Predictions of a model fitted to DFT for possibly hypothetical materials (not calculations).

monoclinic As₂S₅ (C2/c) by ML-r²SCAN+rVV10 => estimated bandgap 1.6 eV
tetragonal calcium silver arsenide Ca₈AgAs₅ (I4cm) by ML-r²SCAN+rVV10 => estimated bandgap 1.1 eV